Neural-network predictions for real and hypothetical materials (not first-principles results).

Compound, Symmetry, Functional, Remark, Result
ScS (100) on MgAl2O4 (111), -, ML-r2SCAN+rVV10 with HSE06 band edges, this method failed a lab check, electron barrier height 2.16 eV
MoSbTe2, R3m, ML-r2SCAN+rVV10, -, bulk elastic modulus 38.7 GPa